These calculated values have been blurred a little, so none is exact

[approximate HSE06] InGaZnO4 (IGZO) (space group #10), Ga–Hf complex (Ga_Zn–Hf_In), ordered arrangement of the alloy atoms: binding energy for neutral defects (isolated defects minus complex) = -0.36 eV
[approximate HSE06] zinc-blende boron arsenide, diffusion of interstitial Sn, charge state 0: energy barrier for three-dimensional migration = 2.96 eV
[approximate HSE06] 3C-silicon carbide, Al–B complex (Al_Si–B_Si) (remark: Al_Si(0) may not be converged): binding energy for (Al_Si–B_Si)× from Al_Si× + B_Si× (isolated defects minus complex) = -0.21 eV
[approximate HSE06] zinc-blende SiGe, As–P complex (As_Si–P_Ge), ordered arrangement of the alloy atoms (remark: As_Si–P_Ge can rearrange into a lower defect): binding energy for (As_Si–P_Ge)• from As_Si• + P_Ge• + e⁻ (isolated defects minus complex) = -0.39 eV